Machine-learning estimates, not calculations

An Y_Hf-F_i pair in ferroelectric orthorhombic hafnia was studied in ML-HSE06, where its binding energy of the complex ((Y_Hf-F_i)[2-] formed from Y_Hf[-] + F_i[-], positive = bound) equals 0.23 eV.

A Se_Si-Ti_Si pair in diamond cubic silicon was studied in ML-HSE06 (remark: shallow levels aren't counted), where its (2+/+) charge transition level above the VBM equals 0.49 eV.

Within ML-estimated HSE06, a Vac_Zr-Mn_i pair in monoclinic zirconium dioxide (space group P2_1/c) (remark: shallow levels aren't counted) is found to have a (3+/2+) charge transition level above the VBM of 0.82 eV.

Within ML-r2SCAN, Se interstitial migration in β-gallium(III) oxide (doubly negative) is found to have a migration barrier of 1.01 eV.

Within estimated HSE06, a vacancy of Zn next to interstitial C in wurtzite ZnO (space group P63mc) (remark: shallow levels aren't counted) is found to have a (2+/+) charge transition level above the VBM of 0.33 eV.

Within estimated HSE06, a C_i-F_i pair in carbon (space group Fd-3m) (remark: shallow levels aren't counted) is found to have a (-/2-) charge transition level below the CBM of 0.16 eV.

Li on Al's site next to interstitial O in rhombohedral LaAlO3 (space group R-3c) was studied in ML-estimated HSE06, where its binding energy of the complex ((Li_Al-O_i)[4-] formed from Li_Al[2-] + O_i[2-], positive = bound) equals -0.25 eV.

Within surrogate r2SCAN, Cr interstitial migration in wurtzite gallium nitride (doubly positive) is found to have a migration barrier of 1.52 eV.

A Cl_i-F_i pair in 4H-silicon carbide was studied in ML-HSE06 (remark: shallow levels aren't counted), where its (0/2-) charge transition level above the VBM equals 2.88 eV.

Within surrogate HSE06, a Be_Si-La_Hf pair in zircon-type hafnium silicate is found to have a binding energy of the complex (Fermi energy at the conduction band edge, positive = bound) of -0.66 eV.

Within estimated HSE06, a Ge_Al-S_O pair in α-aluminum oxide is found to have a binding energy of the complex ((Ge_Al-S_O)[5+] formed from Ge_Al[+] + S_O[4+], positive = bound) of -1.44 eV.

Within ML-predicted HSE06, a C_O-S_O pair in bixbyite indium(III) oxide is found to have a binding energy of the complex ((C_O-S_O)[4+] formed from C_O[4+] + S_O[0], positive = bound) of 0.36 eV.

Within estimated r2SCAN, vacancy-assisted diffusion of substitutional Sn on Zn sites in zinc-blende ZnTe (net charge 0) is found to have a migration barrier of 1.51 eV.

Within ML-HSE06, La on W's site next to Mo on W's site in 2H-WSe2 (space group P63/mmc) (remark: shallow levels aren't counted) is found to have a (-/2-) charge transition level above the VBM of 1.01 eV.

Within ML-estimated HSE06, a Br_O-Vac_Sn pair in rutile tin dioxide is found to have a binding energy of the complex ((Br_O-Vac_Sn)[0] formed from Br_O[+] + Vac_Sn[-], positive = bound) of 3.5 eV.

A defect pair of Ge-site vanadium and Si-site Zn in zinc-blende SiGe (compositionally ordered alloy) was studied in estimated HSE06, where its binding energy of the complex ((vanadium_Ge-Zn_Si)[0] formed from vanadium_Ge[+] + Zn_Si[-], positive = bound) equals 0.84 eV.

Within ML-predicted HSE06, Be on Mg's site next to In on Mg's site in MgO (space group Fm-3m) is found to have a binding energy of the complex ((Be_Mg-In_Mg)[0] formed from Be_Mg[0] + In_Mg[0], positive = bound) of 0.51 eV.

Within ML-estimated HSE06, a La_Ga-Te_As pair in cubic gallium arsenide is found to have a binding energy of the complex ((La_Ga-Te_As)[+] formed from La_Ga[0] + Te_As[+], positive = bound) of 0.05 eV.

Within surrogate HSE06, a Ge_La-Zn_La pair in hexagonal lanthana is found to have a binding energy of the complex ((Ge_La-Zn_La)[2-] formed from Ge_La[-] + Zn_La[-], positive = bound) of 0.29 eV.

Within ML-predicted HSE06, a Ga_N-Vac_N pair in hexagonal boron nitride (remark: shallow levels aren't counted) is found to have a (0/-) charge transition level above the VBM of 3.56 eV.

An Al_Ce-C_O pair in ceria (cerium dioxide) (space group Fm-3m) was studied in estimated HSE06 (remark: shallow levels aren't counted), where its (+/-) charge transition level below the CBM equals 0.66 eV.

Within ML-HSE06, interstitial Fe next to interstitial Fe in HfZrO4 (space group Pc) (an ordered alloy) is found to have a binding energy of the complex ((Fe_i-Fe_i)[0] formed from Fe_i[0] + Fe_i[0], positive = bound) of 0.45 eV.

Within ML-estimated r2SCAN, vacancy-assisted diffusion of substitutional B on Ga sites in zinc-blende gallium antimonide (singly positive) is found to have a migration barrier of 2.06 eV.

I on O's site next to interstitial H in alpha-quartz SiO2 (space group P3221) was studied in ML-estimated HSE06, where its binding energy of the complex ((I_O-H_i)[0] formed from I_O[+] + H_i[-], positive = bound) equals 2.45 eV.

Within estimated HSE06, a W_In-In_i pair in zinc-blende indium phosphide (space group F-43m) (remark: shallow levels aren't counted) is found to have a (+/0) charge transition level below the CBM of 0.11 eV.

La migration by the interstitial mechanism in YF3 (space group Pnma) (orthorhombic, charge +3) was studied in ML-estimated r2SCAN, where its migration barrier equals 2.11 eV.

Fe interstitial migration in rutile germania (doubly positive) was studied in surrogate r2SCAN, where its migration barrier equals 0.91 eV.

Within ML-HSE06, a Si_Sr-H_i pair in antiferrodistortive STO (remark: shallow levels aren't counted) is found to have a (3+/+) charge transition level above the VBM of 2.91 eV.

Within estimated HSE06, a F_As-Ga_i pair in CuAu-I ordered InGaAs2 (compositionally ordered alloy) (remark: shallow levels aren't counted) is found to have a (3+/2+) charge transition level above the VBM of 0.19 eV.

Within ML-predicted HSE06, a Ca_Al-Mn_Al pair in wurtzite aluminum nitride (remark: shallow levels aren't counted) is found to have a (+/0) charge transition level below the CBM of 4.43 eV.